# A fitted model's guesses for materials that may not exist (not calculations)

Formula & Space group & Method & Lowest plasmon [eV] \\
\hline
LaSi$_7$Zn$_5$ & Imm2, orthorhombic & ML-r2SCAN & 15.2 \\
Zr$_2$Ta$_2$CuMo$_2$Pd & P4/mmm, tetragonal & ML-r2SCAN & 14.2 \\
Y$_2$Ni$_3$CuSi$_4$ & P-4m2, tetragonal & ML-r2SCAN & 17.5 \\
AgAu2Sc8 & C2/m & ML-r2SCAN & 12.6 \\
Hf2Au3Sn4Sb & P-4m2 & ML-r2SCAN & 13.8 \\
La$_2$Mg$_4$PdSn & Amm2, orthorhombic & ML-r2SCAN & 11.5 \\
Ca$_6$AuZn$_5$ & Cmmm, orthorhombic & ML-r2SCAN & 10.8 \\
Ti5Ge4Ag & P4/mmm & ML-r2SCAN & 17.1 \\
HfPt$_3$Ga$_2$ & P-3m1, trigonal & ML-r2SCAN & 15.1 \\
LiScIn2Cu7Rh3 & P4/mmm & ML-r2SCAN & 12.3 \\
Au4In3Si & Pmm2 & ML-r2SCAN & 11.1 \\
MnAl$_8$Fe$_4$Co$_9$Cu$_2$ & Ima2, orthorhombic & ML-r2SCAN & 18.3 \\